Approximate values: calculated results with some random noise added.

Method: approximate HSE06 hybrid DFT; property: E_CBM - E(+3/+2); structure: a pair made of Cl replacing C and As replacing Si (Cl_C–As_Si) in 4H-carborundum; value: 2.3 eV.
In the approximate HSE06 (VASP, unrelaxed, k points: 2) description of Ga substituting for Si in atomic layer 2 (site 2, coordinated by 1 Ti, 2 Ge and 2 Si) in sample 2 of an amorphous Ti0.50(Si,Ge)0.50 contact on Si0.5Ge0.5, the change in electron Schottky barrier height is 0.3 eV.
Approximate r2SCAN meta-GGA lowest total energy found for defects 4.5 Å apart minus that of the nearest pair in the -1 charge state for a pair made of Ca replacing Ga and B replacing Ga (Ca_Ga–B_Ga) in GaN (gallium mononitride): 0.35 eV.
Estimated binding energy Eb for neutral pair from neutral constituents (positive if bound) for a pair made of Li in an interstitial position and N replacing O (Li_i–N_O) in alpha-quartz silicon(IV) oxide (approximate HSE06 hybrid DFT): 4.7 eV.
Going by approximate r2SCAN with HSE06 band edges, the p-SBH for a CoSi2 contact to H-terminated diamond(110) (remark: this method failed its lab check) should be about 0.70 eV.
The value we adopt for the approximate HSE06 hybrid DFT E(0/-1) - E_VBM of a pair made of C replacing N and C replacing N (C_N–C_N) in h-boron nitride is about 2.2 eV.
For a pair made of P replacing Si and F replacing O (P_Si–F_O) in zircon (ZrSiO4) (remark: some electrons of F_O–P_Si(-4) may be the host's own), the metastable E_CBM - E(-3/-4) expected from approximate HSE06 hybrid DFT is 0.62 eV.
Within approximate HSE06 + SOC, the valence band discontinuity ΔEv (positive if higher in Ge) for the junction between Ge and Si0.46875Ge0.40625Sn0.125, coherently strained to (001)-oriented Si0.25Ge0.75 comes to about 0.14 eV.
